Estimated by a model fitted to DFT

[estimated HSE06] monoclinic Ga2O3, Se_O-Si_Ga complex (remark: shallow levels aren't counted): transition level above valence band (+5/+3) = 0.5 eV
[ML-HSE06] c-In2O3, nearest-neighbour pair of a single C atom replacing O and the Co interstitial (remark: shallow levels aren't counted): +8/+7 level relative to the VBM = 0.86 eV
[ML-estimated HSE06] alpha-Al2O3, 1NN complex of the Si-on-Al substitution with a single Si atom replacing Al (remark: shallow levels aren't counted): energy of the 0/-2 transition above the valence band top = 6.9 eV
[ML-estimated HSE06] zircon-type HfSiO4, extra Ni atom between lattice sites and the Sc-on-Si substitution on neighbouring sites (remark: shallow levels aren't counted): thermodynamic -1/-3 level above the valence band = 6.85 eV
[ML-HSE06] 4H-SiC, complex of substitutional Li on the Si site and substitutional Ga on the Si site at nearest-neighbour separation (remark: shallow levels aren't counted): ε(-1/-2) referenced to the valence band edge = 1.14 eV
[ML-HSE06] 2H-MoS2, vacant S site and one Li atom in place of a host Mo atom side by side (remark: shallow levels aren't counted): ε(-2/-3) − E_V = 1.29 eV
[surrogate HSE06] monoclinic HfO2, sulfur atom occupying an oxygen site paired with a cobalt interstitial (remark: shallow levels aren't counted): +5/+4 thermodynamic level (from VBM) = 1.18 eV
[ML-predicted HSE06] zinc-blende InP, tin in place of one indium atom beside nitrogen replacing a phosphorus atom (remark: shallow levels aren't counted): transition level above valence band (0/-1) = 1.33 eV
[surrogate HSE06] beta-Si3N4 [P63/m], first-neighbour pair formed by the V_Si defect and a vacancy left by a missing N atom (remark: shallow levels aren't counted): transition level for -3/-5 relative to the VBM = 5.75 eV
[ML-estimated HSE06] m-ZrO2, Hf on the Zr sublattice paired with one Ga atom in place of a host O atom at nearest-neighbour distance (remark: shallow levels aren't counted): energy of the +5/+3 transition above the valence band top = 2.13 eV
[ML-predicted HSE06] zinc-blende GaAs, F on As's site next to interstitial O (remark: shallow levels aren't counted): ε(+2/0) above the valence band maximum = 0.64 eV
[ML-predicted HSE06] h-BN, nearest-neighbour configuration of C at a site normally held by B and Nb at a site normally held by B (remark: shallow levels aren't counted): E(+1/0) − E_VBM = 3.54 eV